| crystal | symmetry | functional | total (electronic + ionic) dielectric constant |
|---|---|---|---|
| monoclinic Mn2TiTcO6 (manganese titanium technetium oxide) | No. 7 | ML-r²SCAN+U and HSE06 | 31.1 |
| rhombohedral HMg2N | No. 166 | ML-r²SCANh | 12.7 |